ML-r2SCAN+rVV10 gives two-layer TaNi₂Te₃ (remark: this method failed a lab check) an ideal work of separation of 0.354 J m-2.
ML-r2SCAN+rVV10 gives amorphous Zr65Si27Fe8 oxide (remark: a learned potential made the glass) an E of 111 GPa.